Machine-learning estimates, not calculations

According to estimated HSE06 hybrid DFT, a Sc$_{Ge}$-Te$_{O}$ pair in rutile germanium dioxide (remark: shallow levels aren't counted) has a transition level above valence band (+3/+1) of 1.01 eV.

At the estimated HSE06 hybrid DFT level, a Ca$_{Si}$-O$_{i}$ pair in alpha-quartz silica (remark: shallow levels aren't counted) shows a transition level above valence band (+1/0) of 1.37 eV.

According to estimated HSE06 hybrid DFT, an Ag$_{Si}$-Cr$_{i}$ pair in Si (silicon) (remark: shallow levels aren't counted) has a transition level above valence band (+1/0) of 0.41 eV.

At the estimated HSE06 hybrid DFT level, Mn on B's site next to a vacancy of B in h-BN (P63/mmc) (remark: shallow levels aren't counted) shows a transition level above valence band (-1/-2) of 3.72 eV.

According to estimated HSE06 hybrid DFT, a Fe$_{Hf}$-O$_{i}$ pair in ordered Hf$_{0.5}$Zr$_{0.5}$O$_{2}$ (Pc, #7) (ordered alloy) (remark: shallow levels aren't counted) has a transition level above valence band (+3/+2) of 0.39 eV.

According to surrogate HSE06 hybrid DFT, a Be$_{C}$-Co$_{C}$ pair in C (carbon) (Fd$\bar{3}$m, #227) (remark: shallow levels aren't counted) has a transition level above valence band (+1/0) of 1.3 eV.

According to estimated HSE06 hybrid DFT, a Lu$_{Al}$-Ta$_{Al}$ pair in AlN (aluminum nitride) (remark: shallow levels aren't counted) has a transition level above valence band (-1/-2) of 5.45 eV.

According to estimated HSE06 hybrid DFT, a Ti$_{W}$-V$_{W}$ pair in tungstenite (tungsten disulfide) (P6$_{3}$/mmc, #194) (remark: shallow levels aren't counted) has a transition level above valence band (-1/-2) of 0.67 eV.